Within ML-DFT-r2SCAN, Bi in dilute solid solution in hexagonal Ta in P63/mmc, No. 194 is found to have an enthalpy of dissolution of the solute from its elemental form of 0.66 eV.